# Values estimated by a neural network for real and hypothetical materials (not simulated directly)

MgZnO2 (space group Pna21) was studied in ML-r2SCAN and r2SCAN+rVV10, where its static permittivity equals 6.9.
BaScAlTe4 (space group P4/nbm) was studied in ML-r2SCAN and r2SCAN+rVV10, where its static permittivity equals 12.6.
ZnGeAsP (space group Cc) was studied in ML-r²SCAN, where its static permittivity equals 13.3.
LiNb(AlO3)2 (space group R-3) was studied in ML-r2SCANh, where its static permittivity equals 17.8.
Ba2CrNbO6 (space group Fm-3m) was studied in ML-r2SCAN+U and HSE06, where its static permittivity equals 26.0.
Fe3(OH)9·H2O (space group R3) was studied in ML-r2SCAN+U and HSE06, where its static permittivity equals 9.0.
Rb2FeI4 (space group P42/mnm) was studied in ML-r2SCAN and r2SCAN+rVV10, where its static permittivity equals 6.04.
Within ML-r²SCAN, LaHgO2Cl (space group P21/m) is found to have a static permittivity of 14.1.
SrCo(SeO4)2 (space group R-3) was studied in ML-r2SCAN+U and HSE06, where its static permittivity equals 11.4.
Within ML-r2SCAN+U+rVV10, with HSE06's ε∞, ReO(AsO4) (space group P4/n) is found to have a static permittivity of 8.6.
AgUO3F (space group P21/m) was studied in ML-r²SCAN, where its static permittivity equals 12.8.
Within ML-r2SCANh, Fr2Cs2TeO5 (space group Im-3) is found to have a static permittivity of 10.2.
Within ML-r2SCAN+U+rVV10 and HSE06, Cs4MnI6 (space group R-3c) is found to have a static permittivity of 6.13.
Within ML-r2SCANh, BaSrCaMgO4 (space group P213) is found to have a static permittivity of 16.8.
Li12CdIr3Rh3O19 (space group P2) was studied in ML-PBEsol+U, where its static permittivity equals 21.2.
Mn2Ti3SnO12 (space group Cmm2) was studied in ML-r²SCAN, where its static permittivity equals 48.6.
Within ML-r2SCAN+U, C22H32N2O5 (space group P1) is found to have a static permittivity of 3.73.
Ca2PCl (space group R-3m) was studied in ML-r2SCAN and r2SCAN+rVV10, where its static permittivity equals 11.7.
Within ML-r²SCAN, KNa2Be6(BO3)5 (space group C2) is found to have a static permittivity of 6.05.
Within ML-r2SCAN and HSE06, Cu3(PO4)2 (space group P-1) is found to have a static permittivity of 7.2.
Within ML-r2SCAN+U, with PBEsol+U's ε∞, Mn4Si3Ge2O18 (space group C2/m) is found to have a static permittivity of 13.2.
Within ML-r²SCAN, Na3FeF6 (space group R3) is found to have a static permittivity of 6.33.
SrYCuTe2S (space group Cmcm) was studied in ML-r²SCAN, where its static permittivity equals 16.2.
Within ML-r²SCAN, Na2Se5 (space group Pnma) is found to have a static permittivity of 9.7.